At the ML-DFT-r2SCAN level, a neutral vacant Si site in Ca2ScPt7Si3 (I-4m2) (μ_Si at the Si-rich limit) shows a formation energy of 2.6 eV.
At the ML-r²SCAN+rVV10 level, the (110) surface of CaAg2Ti2 (Cmcm) shows a work function of 3.3 eV.